# Output of a DFT surrogate for possibly hypothetical materials (not first-principles results)

We ran ML-r2SCAN on Ca₅YS₆ in C2/m and found that its bulk modulus B is 67 GPa.

When Ca₂BaTa₄ in Immm is calculated with ML-r2SCAN, the bulk modulus B is 38.4 GPa.

When AgInTeS in I2₁2₁2₁ is calculated with ML-r2SCAN+D4, the bulk modulus B is 49.5 GPa.

We ran ML-r2SCAN on full-Heusler Co₂MnSn and found that its bulk modulus B is 174 GPa.

When Ba₃Al₂O₆ in C2/c is calculated with ML-r2SCAN, the bulk modulus B is 74 GPa.

When CuMnPdGe₂ in I4̄m2 is calculated with ML-r2SCAN, the bulk modulus B is 112 GPa.

When Fe₄RuSi₅ in R3̄m is calculated with ML-r2SCAN, the bulk modulus B is 269 GPa.

When I₈Al in I4/mmm is calculated with ML-r2SCAN, the bulk modulus B is 9.9 GPa.

We ran ML-r2SCAN+U on Ba₂PbO₃ in Immm and found that its bulk modulus B is 67 GPa.

When Lu₈V₂O₁₁ in P6₃/mmc is calculated with ML-PBEsol, the bulk modulus B is 157 GPa.

We ran ML-r2SCAN+rVV10 on Mg2CaTe3 in Cmc21 and found that its bulk modulus B is 34.5 GPa.

When AuNb₁₆Mo₇Se₄₈ in P1̄ is calculated with ML-r2SCAN+U, the bulk modulus B is 34.0 GPa.